| compound | space group | system | functional | remark | result |
|---|---|---|---|---|---|
| melt-quenched amorphous BiGeS (atomic ratio Bi:Ge:S = 15:49:36) | - | - | ML-r²SCAN+rVV10 | a learned potential made the glass | density 4.7 g/cm3 |
| Cu3Au(111)–CaF2(110) interface | - | - | ML-r²SCAN+rVV10 with HSE06 band edges | - | n-type SBH 4.6 eV |
| BeSnN2 | No. 156 | temperature: 300 | ML-r2SCAN | - | isotropic average of the lattice thermal conductivity tensor at room temperature without isotopic disorder (phonon Boltzmann equation, r2SCAN meta-GGA) 12 W/m-K |
| amorphous Co81P19 | - | - | ML-r2SCAN | a learned potential made the glass; the modulus is about 15% above a fully relaxed glass's | Young modulus 163 GPa |
| Nb3Rh/InGaP2(001) interface | - | - | ML-r²SCAN with HSE06 band edges | this method failed a lab check | n-type SBH 0.8 eV |
| amorphous In51Mg24Pb13Ca12 oxynitride with 18% N | - | - | ML-r2SCAN | a learned potential made the glass | static dielectric constant 16 |
| Ta | No. 194 | Sc at infinite dilution | ML-r2SCAN | - | ΔH_sol (elemental solute reference) 0.6 eV |
| Y6Co2Pt | No. 71 | - | ML-r2SCAN | - | estimated electronic band gap 0.0 eV |
| CaTiO3(001) (Pnma) covered by CaF2(110) (Fm-3m) | - | - | ML-r²SCAN+rVV10 | this method failed a lab check | interfacial work of separation 1.0 J/m^2 |
| OsSi(100) (P213)/Cs2O(0001) (R-3m) | - | - | ML-r²SCAN+rVV10 with HSE06 band edges | - | valence band discontinuity ΔEv (positive if higher in OsSi) 0.2 eV |
| crystalline TaC on amorphous Al2O3 | - | - | ML-r2SCAN | a learned potential made the glass | work of adhesion Wad for rigid separation 1.4 J/m^2 |
| CoNi2Zn | No. 123 | - | ML-r2SCAN | - | plasma energy ħω_p 5.9 eV |
| Cu15Ge9O32 | No. 12 | - | ML-r2SCAN | - | B0 93 GPa |
| ZnCO3(10-14) (R-3c)/InP(111)B (F-43m) | - | - | ML-r²SCAN+rVV10 with HSE06 band edges | - | valence band discontinuity ΔEv (positive if higher in ZnCO3) -3.1 eV |
| Pm-3m RuAl(100) on Fddd Sc2Te3(001) | - | - | ML-r²SCAN+rVV10 with HSE06 band edges | this method failed a lab check | n-type SBH 0.2 eV |